monoclinic Hf1 Mo1 Si4 in Cm, No. 8 | ML-r2SCAN | Drude plasma frequency 2.85 eV